Estimates, from a fitted model

# ML-estimated polycrystalline bulk modulus [GPa]; ML-estimated shear modulus [GPa]
Al₀.₇Ga₀.₃PO₄ | 35.2, 30.6
V1.7Ti0.3O3 (R-3c) | 198, 79
NdTi₃B | 101, 52
Sc₀.₅₂Zr₀.₄F₃.₄₈ | 68, 44.5
NiMoAs (P-62m) | 191, 80
Ag2CeP2 (I4/mmm) | 79, 37.2
Cs2.4Rb0.6Bi2Br9 | 11.6, 6.6
Sr₃Ta₄O₁₃ | 144, 85
Al0.89C0.1B1.9 | 175, 118
Ga₄BRu₆ | 225, 92
YSiPt | 142, 65
Nd₂Mg₂ScP₃O₁₄ | 118, 62
LaPd₄Ge₁₂ (Im-3, No. 204) | 104, 24.7
Al₀.₈Co₆.₃₂Hf₀.₀₈₈W₀.₇₉₂ (Pm-3m, No. 221) | 205, 94
Rb₃SnPb₃Br₁₁ | 14.1, 7.0
Cs₂C | 11.0, 4.78
CsSe | 13.7, 6.5
Cu₀.₄₂Sb₁.₈Sc₀.₂Se₃ | 36.2, 17.2
TlIrS₂O₈ | 43.6, 25.4
Ag2Sr(CO3)2 | 63, 20.1
Cd₃Al₂Si₆O₁₈ (P6/mcc, No. 192) | 145, 59
NbCu₂O₃ | 89, 32.7
FeIO₂Zn (I4/mmm, No. 139) | 49.4, 21.8
Fe(BrO₃)₃ | 33.0, 17.7